Estimates for ideal, clean interfaces

Fm-3m VN(100) on Pa-3 PdSb2(100) / ML-predicted r2SCAN+rVV10 / work of separation 1.13 J/m²
R-3c Ti2O3(01-12) on Fm-3m CoSi2(110) / ML-predicted r2SCAN+rVV10 / work of separation 1.76 J/m²